Learned estimates of DFT results for real and hypothetical materials (not simulated directly).

ML-r2SCAN+rVV10 gives InCrTe4 (space group C2/m) a formation energy from the elements of -0.30 eV per atom.
ML-r²SCAN gives amorphous Co51Zr17Si21Y11 (remark: a learned potential made the glass) a formation energy per atom (E<sub>form</sub>) of -0.30 eV per atom.
ML-r²SCAN gives Ti3Fe11Ni7Pd3 (space group P4/mmm) a free-carrier plasma frequency of 3.62 eV.
ML-HSE06 on a learned potential's paths gives migration of the Cd interstitial in Cd1 Ge1 P2 (space group I-42d) (ion charge: 2, path: the easiest) a migration barrier of 0.23 eV.
ML-r²SCAN gives a dilute Ru impurity in Mo an enthalpy of dissolution of the solute from its elemental form of 0.60 eV.
an ML model of a learned potential predicts that amorphous silicon yttrium oxynitride (Si<sub>0.81</sub>Y<sub>0.19</sub>O<sub>1.633</sub>N<sub>0.181</sub>) has a density ρ of 2.86 g/cm3.
ML-r2SCAN+rVV10 gives Ti(0001) on AlF<sub>3</sub>(11-20), fit 3 (remark: this method failed a lab check) a work of separation W<sub>sep</sub> of 1.58 J/m².
ML-r2SCAN+rVV10 gives the (113) surface of Li1 S4 Tl2 U1 (space group P2/m) an IP of 4.94 eV.
ML-r²SCAN predicts that Cu1 Ga2 Li1 S4 (space group I-4) has an effective mass of electrons of 0.272 m_e.
ML-GGA-PBEsol gives Al7 Fe9 (space group Pm-3m) an electrical resistivity at 300 K of 46.1 micro-ohm cm.
ML-HSE predicts that amorphous Ga37.3Ta4.6O39.5N18.6 (remark: a learned potential made the glass) has a predicted band gap E<sub>g</sub> including band-tail states of 3.31 eV.
ML-r²SCAN predicts that Ir<sub>3</sub>Si on a-ZrO<sub>2</sub> (remark: a learned potential made the glass; this method failed a lab check) has an EWF of 4.66 eV.
ML-r²SCAN predicts that La2HfMo2O9F4 (space group P21/m) has a shear modulus of 38.1 GPa.
ML-r2SCAN+U predicts that Fe3 Gd1 O8 Sr2 (space group P4/mmm) has a m<sub>h</sub> of 0.69 m_e.
ML-r2SCAN with HSE06 band edges predicts that B on the C site in Al4 C3 (space group R-3m) (in the growth that favours it most) (remark: further charges may be stable) has a midgap formation energy of 0.22 eV.
ML-r2SCAN with HSE06 band edges predicts that the TiNiGa/Si(001) interface, with interfacial Pt (remark: this method failed a lab check) has a barrier height Φ<sub>Bn</sub> of 0.50 eV.
ML-r2SCAN with HSE06 band edges predicts that interstitial Mg in Mg5PaN5 (space group C2/m) (remark: further charges may be stable) has a donor level (+1/0) above E<sub>v</sub> of 2.04 eV.
ML-HSE06+SOC gives the interface of ZnO with Al<sub>x</sub>Ga<sub>1−x</sub>N (x = 0.75) on a (0001) GaN substrate (remark: this method failed a lab check) a valence band discontinuity ΔE<sub>v</sub> (positive if higher in ZnO) of 0.53 eV.
an ML model of the study of a defect (r2SCAN+rVV10, against HSE06's band edges) gives N on the Se site in Ag2 Ge1 Mg1 Se4 (space group I-4) (remark: further charges may be stable) a ΔE<sub>f</sub> of the defect at midgap under optimal growth conditions for its formation of 2.75 eV.
ML-r²SCAN gives the (011) surface of In1 Pu2 Si2 (space group Immm) an electron work function of 3.43 eV.
ML-r²SCAN gives Ca1 In2 O4 (space group P2<sub>1</sub>/c) a r2SCAN-BTE orientationally averaged lattice thermal conductivity at 300 K in the isotopically pure limit of 2.31 W/(m K).
ML-r2SCAN+rVV10 gives amorphous Te<sub>0.69</sub>Sb<sub>0.22</sub>As<sub>0.09</sub> (remark: a learned potential made the glass) a tensile modulus of 20.8 GPa.
ML-PBEsol+U predicts that MgCuAs2O7 (space group C2) (remark: without LO-TO splitting) has a maximum zone-center phonon frequency (no LO-TO splitting) of 909 cm^-1.
ML-r2SCAN+rVV10 gives K1 Na1 Se4 Si1 Zn1 (space group P4/nbm) an effective mass of electrons of 0.36 m_e.
ML-r²SCAN gives crystalline IrBa on a-ZrO<sub>2</sub> (remark: a learned potential made the glass) a work of separation W<sub>sep</sub> without relaxation of 2.78 J/m².
ML-r2SCAN+rVV10 gives amorphous Hf<sub>0.93</sub>H<sub>0.07</sub> (mass density 2.391 g cm⁻³) (remark: a learned potential made the glass) a tensile modulus of 94 GPa.
ML-r²SCAN predicts that Ca2W2Ga5 (space group C2/m) has a free-carrier plasma frequency of 2.70 eV.
ML-r2SCAN+rVV10 gives Ta<sub>3</sub>AlC<sub>2</sub>(0001) on InGaN<sub>2</sub>(010) [wurtzite (10-10)] (remark: this method failed a lab check) a work of separation W<sub>sep</sub> of 3.70 J/m².
ML-r2SCAN+rVV10 gives F-43m BN(110) on Pnma Cd2GeAs4(001) (remark: this method failed a lab check) a work of separation W<sub>sep</sub> of 0.46 J/m².
ML-r²SCAN gives Zn in Ir at 650 K a grain boundary segregation free energy of -0.31 eV.
ML-r2SCAN with HSE06 band edges gives Al on Ge's site in TiPtGe (space group F-43m) (in the growth that favours it most) (remark: further charges may be stable) a midgap formation energy of -0.23 eV.
ML-r2SCAN+rVV10 with HSE06 band edges predicts that the Mg(0001)/LiCl(110) interface has a barrier height Φ<sub>Bn</sub> of 3.32 eV.